At the ML-r2SCAN+rVV10 level, HoRh (110) on a ZrH2 (112) substrate (remark: this method failed a lab check) shows an ideal work of separation (W_sep) of 2.4 J/m2.
According to ML-DFT-r2SCAN, I12K4La2NaTl [P21] has a bulk modulus K of 11 GPa.
According to ML-r2SCAN with HSE06 band edges, PdGa on β-Ga2O3 (100) (remark: this method failed a lab check) has a Schottky barrier height for electrons of 0.6 eV.
According to ML-DFT-r2SCAN, glassy (Al$_{2}$O$_{3}$)$_{0.321}$(HfO$_{2}$)$_{0.473}$(P$_{2}$O$_{5}$)$_{0.206}$ (remark: a learned potential made the glass) has a DC dielectric constant of 9.
According to ML-r2SCAN+rVV10, CdCl4K2 [I4/mmm] has a predicted Eg of 3.8 eV.
According to an ML model of the study of adsorption in HSE06 (starting from r2SCAN+rVV10's structures), the ordered MgSe0.8S0.2(0 0 1) surface [I-4m2] has a H adsorption energy (HSE06) of 2.0 eV.
According to ML-DFT-r2SCAN, the zinc–titanium anti-site defect pair in MgTiZn4 [Pmmm] (charge: 0) has an E_f (close antisite pair) of 1.1 eV.
At the ML-r2SCAN+rVV10 level, K (110) on top of MoO3 (100) (molybdite type) (remark: this method failed a lab check) shows a separation work of 1.7 J/m2.
At the ML-r2SCAN+U and HSE06 level, CoFe(VO4)2 [Pmn21] shows an ion-clamped dielectric constant of 5.2.
At the ML-r2SCAN+rVV10 level, a-Co29Sb7Te64 (remark: a learned potential made the glass) shows an elastic modulus (E) of 31 GPa.
According to an ML model of a dielectric-dependent hybrid + SOC, the interface of β-AlGaO3 with β-Ga2O3, pseudomorphic on β-Al1.25In0.5Ga0.25O3(010) (remark: this method failed a lab check) has a valence band offset (β-AlGaO3 relative to β-Ga2O3) of 0.0 eV.
According to ML-DFT-r2SCAN, CsGe2HO5 [Pnma] has a predicted Eg of 4.1 eV.